Estimates, from a fitted model

For each compound: ML-estimated bulk modulus [GPa]; ML-estimated thermal conductivity [W/(m K)]; ML-estimated highest zone-centre phonon frequency [cm^-1]
Al1 C1 P2, 90 15 992
Ho1 Rb1 Se2 Te2 Ti1, 27.4 0.64 300
Br2 Cs1 N1 O4 S2 (P21/c), 10.8 0.8 1557
Te0.5Ni2.5, 155 17 265
Cs3 O4 Zn5, 27.8 1.6 554
Co0.59Ru0.41Si, 211 6.0 452
As1 Mn1 Pd1, 89 7.5 230
BeNi0.08Pd1.92, 184 75 439